Values estimated by a neural network:

When triclinic BiAuCl6 (P-1) is calculated with ML-r2SCAN+rVV10, the hole mass is 3.19 m_e.

We ran ML-r2SCAN, without spin-orbit coupling, averaged at 300 K on cubic Sr2TiSb (Fm-3m) and found that its mean hole mass is 1.57 mₑ.